# Learned estimates of DFT results (not simulated directly)

- C30H30CoN4O10 (P-1): ML-r2SCAN+rVV10 pressure coefficient of the band gap dE_g/dP -43 meV/GPa
- LiInS2 (I-42d): ML-r2SCAN+rVV10 pressure coefficient of the band gap dE_g/dP 54 meV/GPa
- Cr12O29 (P-1): ML-r2SCAN+U pressure coefficient of the band gap dE_g/dP -15 meV/GPa
- Cs3La4SiTe9 (P-1): ML-r2SCAN+rVV10 pressure coefficient of the band gap dE_g/dP -76 meV/GPa
- NaZnGaSe3 (Cm): ML-r2SCAN+rVV10 pressure coefficient of the band gap dE_g/dP 76 meV/GPa
- LaLiO2 (R-3m): ML-r2SCAN meta-GGA pressure coefficient of the band gap dE_g/dP -9 meV/GPa
- VW3(AsO4)6 (P1): ML-r2SCAN+U pressure coefficient of the band gap dE_g/dP -4 meV/GPa
- TiSeS (P2_13): ML-r2SCAN meta-GGA pressure coefficient of the band gap dE_g/dP -18 meV/GPa